Calculated results with some random noise added

According to approximate HSE06, C on O's site next to C on O's site in monoclinic HfO2 (remark: a level of C_O–C_O may be missing) has a location of ε(+1/0) above the valence band edge of 3.46 eV.
According to approximate r2SCAN, Sb interstitial with charge -1 in θ-Al2O3 has a migration barrier (along [0 1 0]) of 0.29 eV.